Surrogate-model predictions

| crystal | system | theory | remark | result |
|---|---|---|---|---|
| bixbyite Y2O3 | single Na atom replacing Y and the Zn-on-Y substitution on neighbouring sites | estimated HSE06 | shallow levels aren't counted | 0/-1 thermodynamic level (from VBM) 1.1 eV |
| zircon-type ZrSiO4 | N_O-Co_i complex | estimated HSE06 | shallow levels aren't counted | position of the -1/-2 level above the VBM 6.04 eV |